Estimated by a model fitted to DFT

We ran ML-predicted DFT-HSE06 on Bi on Si's site next to Mg on Si's site in 4H-SiC [P63mc] and found that its binding energy (Bi_Si^{+} + Mg_Si^{2-} -> (Bi_Si-Mg_Si)^{-}, positive if bound) is 1.01 eV.